These calculated values have been blurred a little, so none is exact.

Method: approximate DFT-r2SCAN; property: free energy of grain boundary segregation; structure: the Ta host with Ag solute at T = 400 K; value: about -0.33 eV.
For the W host with Sb solute at T = 400 K, we find the approximate DFT-r2SCAN free energy of grain boundary segregation to be -1.96 eV.
Approximate DFT-r2SCAN | the Co host with Bi solute at T = 850 K | free energy of grain boundary segregation | about -1.22 eV
Property: free energy of grain boundary segregation; system: Tl in Ru at 450 K; approximate DFT-r2SCAN value: -0.9 eV.
Estimated free energy of grain boundary segregation for Mn in Al at 900 K (approximate DFT-r2SCAN): -0.1 eV.
Method: approximate DFT-r2SCAN; property: free energy of grain boundary segregation; structure: the W host with Li solute at T = 700 K; value: -0.84 eV.
Based on approximate DFT-r2SCAN, the free energy of grain boundary segregation for the Ti host with Ru solute at T = 400 K is estimated at about -0.7 eV.
The free energy of grain boundary segregation for the Ir host with Ge solute at T = 600 K, according to approximate DFT-r2SCAN, is about -0.86 eV.
For the free energy of grain boundary segregation of the Cu host with Ti solute at T = 900 K, approximate DFT-r2SCAN yields about -0.22 eV.
This section concerns the Rh host with Co solute at T = 500 K, whose free energy of grain boundary segregation in approximate DFT-r2SCAN is -0.15 eV.
With the approximate DFT-r2SCAN functional, the free energy of grain boundary segregation for Hf in Al at 650 K works out to -0.60 eV.
Entry for the Al host with Br solute at T = 550 K: approximate DFT-r2SCAN free energy of grain boundary segregation = about -1.59 eV.
